Surrogate-model predictions for real and hypothetical materials (not simulated directly)

With an ML model of the study of adsorption in HSE06+D4 (starting from r2SCAN's structures), we obtain for the (131) surface of PdPt5 (space group Cmmm) an adsorption energy of H2O by HSE06+D4 of -0.70 eV.
Calculations on bilayer NiGa2Te4 with ML-r2SCAN+rVV10 (remark: this method failed a lab check) yield a work of separation of 0.284 J/m².
With ML-HSE06 + spin-orbit coupling, we obtain for the zinc telluride/GaP1−xSbx (x = 0.3125) heterojunction, pseudomorphic on Ge(110) (remark: this method failed a lab check) an electron barrier from the first layer into the second of -0.20 eV.
With ML-HSE06 + spin-orbit coupling, we obtain for the Si1−xGex (x = 0.03125)/silicon heterojunction, pseudomorphic on Si0.5Ge0.5(001) (remark: this method failed a lab check) a hole barrier from the first layer into the second of 0.02 eV.
With ML-GGA-PBEsol, we obtain for CSe3Th4 (space group R-3m) a bulk modulus of 110 GPa.
With ML-r²SCAN, we obtain for amorphous Fe68Si32 alloy (remark: a learned potential made the glass) a formation energy of -0.11 eV/atom.
Calculations on CuPd(110)/disilicon dinitride oxide (010) with ML-r2SCAN+rVV10 with HSE06 band edges yield an electron barrier of 4.47 eV.
Calculations on the (0001) face of AsNaO6Te (space group P-31c) with ML-r²SCAN yield an ionization energy of 6.66 eV.
Calculations on the (100) surface of KTlTa2O6 (space group Fm-3m) with ML-RPBE yield an adsorption energy of N by RPBE of 2.63 eV.
Calculations on Br9In2Na3 (space group R-3c) (at 300 K) with ML-r2SCAN+rVV10 yield an isotopically pure lattice thermal conductivity of 0.45 W/(m K).
With ML-r²SCAN, we obtain for a neutral N vacancy defect in Hf3NZn2 (space group P4132) (N-rich) a formation energy of 4.26 eV.
With ML-r²SCAN, we obtain for gold containing dissolved potassium at 500 kelvin a free energy of segregation to grain boundaries of -1.00 eV.